{"formula": "Bi-Pb-O-N glass (cation ratio Bi:Pb = 71:29, N/(N+O) = 0.2)", "xc": "ML-r2SCAN meta-GGA", "remark": "a learned potential made the glass", "ε_s": 23.4}
{"formula": "V10Fe12Co3N5", "sg": "C2/m", "xc": "ML-r2SCAN meta-GGA", "plasma energy [eV]": 1.85}
{"formula": "KYTe2", "sg": "R-3m", "case": "(0001) surface", "xc": "ML-r2SCAN+rVV10", "ionization energy [eV]": 2.04}
{"formula": "AgHfVO5", "sg": "C2/c", "xc": "ML-r2SCAN meta-GGA", "Tr(κ_L)/3 of the isotopically pure material at 300 K (BTE, r2SCAN functional) [W/m·K]": 1.28}
{"formula": "Sc3Ni2Ag", "sg": "P4/mmm", "xc": "ML-r2SCAN meta-GGA", "plasma energy [eV]": 5.55}
{"formula": "CdMgS (Cd content 93.75%)/Al0.5Ga0.5As0.875Sb0.125 heterojunction, strained to InAs (001)", "xc": "ML-HSE06+SOC", "remark": "this method failed a lab check", "CBO (Al0.5Ga0.5As0.875Sb0.125 relative to Cd0.9375Mg0.0625S) [eV]": 0.45}
{"formula": "ScTi3O8", "sg": "P4/nmm", "xc": "ML-r2SCAN meta-GGA", "electron-phonon resistivity at 300 K [micro-ohm cm]": 72}
{"formula": "BiF3", "sg": "Pnma", "xc": "ML-HSE06 hybrid DFT", "clamped-ion dielectric permittivity ε(∞)": 3.43}
{"formula": "Ce4Sb3", "sg": "I-43d", "xc": "ML-r2SCAN+rVV10", "plasma energy [eV]": 1.13}
{"formula": "film of SiC2N4(111) on zinc-blende ScP(110)", "xc": "ML-r2SCAN+rVV10 with HSE06 band edges", "VBO (SiC2N4 relative to ScP) [eV]": -1.75}
{"formula": "Cd2HgZnS4", "sg": "I-42m", "case": "(101) surface", "xc": "ML-r2SCAN meta-GGA", "ionization energy [eV]": 6.16}
{"formula": "MgY10O16", "sg": "R3m", "xc": "ML-r2SCAN meta-GGA", "electronic contribution to the dielectric constant from r2SCAN": 3.67}